Machine-learning estimates, not calculations

Calculations on S interstitial in the 0 charge state in GaP (zinc-blende) with surrogate HSE06 yield a hopping barrier for long-range diffusion of 1.09 eV.
With surrogate r2SCAN, we obtain for migration of interstitial tungsten in YF3 (Pnma) (orthorhombic, charge +4) an energy barrier for diffusion (excluding formation) of 2.25 eV.